Bi6Ca5O8Br12 [Immm, no. 71] was studied in ML-DFT-r2SCAN, where its mean lattice thermal conductivity with one isotope of each element at 300 K by the Boltzmann equation in r2SCAN equals 0.98 W/(m K). Within ML-r2SCAN+rVV10, Bi3Y2LaS9 [Ama2, no. 40] (temperature: 300 K) is found to have an isotopically pure lattice thermal conductivity of 1.31 W/(m K). Ba3As2 [P-3m1, no. 164] (temperature: 300 K) was studied in ML-r2SCAN+rVV10, where its isotopically pure lattice thermal conductivity equals 1.17 W/(m K). Within ML-r2SCAN+rVV10, In3SbS4 [C2/m, no. 12] (temperature: 300 K) is found to have an isotopically pure lattice thermal conductivity of 1.51 W/(m K). Within ML-DFT-r2SCAN, Ga4CdAs4Te [R3m, no. 160] (temperature: 300) is found to have a mean lattice thermal conductivity with one isotope of each element at 300 K by the Boltzmann equation in r2SCAN of 9.1 W/(m K). O6Ge2Si [Immm] was studied in ML-DFT-r2SCAN, where its mean lattice thermal conductivity with one isotope of each element at 300 K by the Boltzmann equation in r2SCAN equals 12.0 W/(m K). Within ML-r2SCAN+rVV10, SnTl2As2Se6 [P-3, no. 147] (temperature: 300 K) is found to have an isotopically pure lattice thermal conductivity of 0.45 W/(m K). Ba2GeP4 [I-42d, no. 122] (temperature: 300) was studied in ML-DFT-r2SCAN, where its mean lattice thermal conductivity with one isotope of each element at 300 K by the Boltzmann equation in r2SCAN equals 1.62 W/(m K). GeSb2Se7 [P1] was studied in ML-DFT-r2SCAN, where its mean lattice thermal conductivity with one isotope of each element at 300 K by the Boltzmann equation in r2SCAN equals 0.60 W/(m K). Within ML-r2SCAN+rVV10, Al4DyPr3Ca4S16 [I4/m, no. 87] is found to have a mean lattice thermal conductivity with one isotope of each element at 300 K by the Boltzmann equation in r2SCAN of 1.13 W/(m K). Within ML-DFT-r2SCAN, V2CePbO8 [I-4m2, no. 119] (temperature: 300) is found to have a mean lattice thermal conductivity with one isotope of each element at 300 K by the Boltzmann equation in r2SCAN of 2.54 W/(m K). Li3P11 [Cm, no. 8] (temperature: 300 K) was studied in ML-DFT-r2SCAN, where its isotopically pure lattice thermal conductivity equals 1.74 W/(m K). Within ML-DFT-r2SCAN, KMgAlP2 [P2/m] (temperature: 300) is found to have a mean lattice thermal conductivity with one isotope of each element at 300 K by the Boltzmann equation in r2SCAN of 5.6 W/(m K). Within ML-r2SCAN+rVV10, Na3AsS4 [I-43m, no. 217] is found to have a mean lattice thermal conductivity with one isotope of each element at 300 K by the Boltzmann equation in r2SCAN of 0.65 W/(m K). Within ML-DFT-r2SCAN, K2LiTaNb2Te6 [Cmcm] is found to have a mean lattice thermal conductivity with one isotope of each element at 300 K by the Boltzmann equation in r2SCAN of 1.98 W/(m K). Within ML-DFT-r2SCAN, Rh2BaSb2O7 [R32, no. 155] (temperature: 300 K) is found to have an isotopically pure lattice thermal conductivity of 3.4 W/(m K). Within ML-DFT-r2SCAN, AlPmO3 [R-3c, no. 167] (temperature: 300 K) is found to have an isotopically pure lattice thermal conductivity of 7.3 W/(m K). InTmSr2Se5 [Cmc21, no. 36] (temperature: 300 K) was studied in ML-r2SCAN+rVV10, where its isotopically pure lattice thermal conductivity equals 1.43 W/(m K). CuAgCa4O6 [Fddd, no. 70] (temperature: 300 K) was studied in ML-DFT-r2SCAN, where its isotopically pure lattice thermal conductivity equals 4.4 W/(m K). Within ML-DFT-r2SCAN, Na2B5C2N3 [C2221, no. 20] (temperature: 300) is found to have a mean lattice thermal conductivity with one isotope of each element at 300 K by the Boltzmann equation in r2SCAN of 25.3 W/(m K). Within ML-r2SCAN+rVV10, Al2GeSe [I-42d, no. 122] is found to have a mean lattice thermal conductivity with one isotope of each element at 300 K by the Boltzmann equation in r2SCAN of 24.1 W/(m K). Within ML-DFT-r2SCAN, Na3P11 [Pbcn, no. 60] (temperature: 300 K) is found to have an isotopically pure lattice thermal conductivity of 0.55 W/(m K). Rb3PSe4 [Pnma, no. 62] (temperature: 300 K) was studied in ML-r2SCAN+rVV10, where its isotopically pure lattice thermal conductivity equals 0.35 W/(m K). Within ML-DFT-r2SCAN, RuNa2Cl6 [P42/mnm, no. 136] (temperature: 300 K) is found to have an isotopically pure lattice thermal conductivity of 0.92 W/(m K). Within ML-r2SCAN+rVV10, Ge4Te3SeS4 [I212121, no. 24] (temperature: 300) is found to have a mean lattice thermal conductivity with one isotope of each element at 300 K by the Boltzmann equation in r2SCAN of 1.76 W/(m K). In2SiO5 [Pnnm] (at 300 K) was studied in ML-DFT-r2SCAN, where its isotopically pure lattice thermal conductivity equals 6.3 W/(m K). Within ML-r2SCAN+rVV10, TiSiTe6 [P21] (temperature: 300) is found to have a mean lattice thermal conductivity with one isotope of each element at 300 K by the Boltzmann equation in r2SCAN of 1.78 W/(m K). Within ML-DFT-r2SCAN, Sn2Ga2BaO8 [P21/c, no. 14] is found to have a mean lattice thermal conductivity with one isotope of each element at 300 K by the Boltzmann equation in r2SCAN of 2.83 W/(m K). TmLiTe2 [P3m1, no. 156] (temperature: 300) was studied in ML-DFT-r2SCAN, where its mean lattice thermal conductivity with one isotope of each element at 300 K by the Boltzmann equation in r2SCAN equals 4.9 W/(m K). Ga3Cd3Sb2PSe3 [Pm, no. 6] was studied in ML-r2SCAN+rVV10, where its mean lattice thermal conductivity with one isotope of each element at 300 K by the Boltzmann equation in r2SCAN equals 5.4 W/(m K). TlTi2K3Sb4S12 [R-3m, no. 166] was studied in ML-r2SCAN+rVV10, where its mean lattice thermal conductivity with one isotope of each element at 300 K by the Boltzmann equation in r2SCAN equals 0.64 W/(m K). Within ML-r2SCAN+rVV10, Sn3Mg10Ge2O20 [Pbam, no. 55] (temperature: 300) is found to have a mean lattice thermal conductivity with one isotope of each element at 300 K by the Boltzmann equation in r2SCAN of 9.6 W/(m K).